Compound; Space group; System; Functional; Remark; (0/-) charge transition level above the VBM [eV]
zinc germanate; Cmc2_1; carbon atom occupying an oxygen lattice site; ML-r²SCAN with HSE06 band edges; further charges may be stable; 2.50
Ag2CdGeTeS3; Cm; Te vacancy; ML-HSE06; further charges may be stable; 0.93